Estimates from a network trained on simulations for real and hypothetical materials (not first-principles results).

With ML-r2SCAN+rVV10, we obtain for C12H19PrO3 [P-1, #2] an electron density of states mass of 6.9 m_e.
Calculations on RbHSO4 [P-1, #2] with ML-r²SCAN yield an electron density of states mass of 0.53 m_e.